Estimates, from a fitted model

Columns: ML-estimated highest optical phonon frequency [meV]; ML-estimated Debye temperature [kelvin]
ZnYCsS3 = 43.6, 232
K3Mg2SbO6 = 78.1, 475
AlO (aluminium monoxide) = 88.0, 656
KCoH2C3O7 = 312, 343
triclinic FeS7VW (No. 2) = 61.0, 233
Bi3HgCl11 = 38.3, 145
AlHC2N2 = 391, 407
NaClF6 = 90.4, 247